Estimates for ideal, clean interfaces

When ZrTe(10-10) (P-6m2) grown on NaF(100) (Fm-3m) is calculated with ML-estimated r2SCAN+rVV10 (remark: this method failed a lab check: work of separation), the interface separation energy is 0.2 J/m^2.
When P4/mbm Mo3B2(110) on P63/mmc WS2(0001) is calculated with ML-estimated r2SCAN+rVV10 (remark: this method failed a lab check: work of separation), the interface separation energy is 1.4 J/m^2.
When Fm-3m Cu(111) on P4/nmm BaHI(001) is calculated with ML-estimated r2SCAN+rVV10 (remark: this method failed a lab check: work of separation), the interface separation energy is 0.4 J/m^2.
When Cu2O(111) (Pn-3m) grown on PbSe(100) (Fm-3m) is calculated with ML-estimated r2SCAN+rVV10, the interface separation energy is 1.1 J/m^2.
We ran ML-estimated r2SCAN+rVV10 on Pnma ZrGe(110) on I4/mmm TiGa3(001) and found that its interface separation energy is 2.5 J/m^2.
We ran ML-estimated r2SCAN+rVV10 on TaB2(10-12) (P6/mmm) grown on Nb5Se4(110) (I4/m) and found that its interface separation energy is 2.1 J/m^2.
When Zn(0001) on a BaO(001) substrate is calculated with ML-estimated r2SCAN+rVV10 (remark: this method failed a lab check: a work of adhesion's change between two substrates), the work of interfacial separation per unit area is 0.8 J/m^2.
When PtSb(10-10) (P63/mmc) grown on Rb2PtC2(10-10) (P-3m1) is calculated with ML-estimated r2SCAN+rVV10 (remark: this method failed a lab check: work of separation), the interface separation energy is 0.5 J/m^2.
When FeSi(100) (P213) grown on GaSb(100) (F-43m) is calculated with ML-estimated r2SCAN+rVV10, the interface separation energy is 2.3 J/m^2.
When GaN(10-10) (P63mc) grown on BaMg2P2(10-11) (P-3m1) is calculated with ML-estimated r2SCAN+rVV10, the interface separation energy is 1.1 J/m^2.
We ran ML-estimated r2SCAN+rVV10 on Fm-3m Na2Se(111) on Fd-3m ZnGa2O4(100) and found that its interface separation energy is 0.9 J/m^2.
We ran ML-estimated r2SCAN+rVV10 on Co2MnGe(110) (Fm-3m) grown on W(100) (Im-3m) and found that its interface separation energy is 5.1 J/m^2.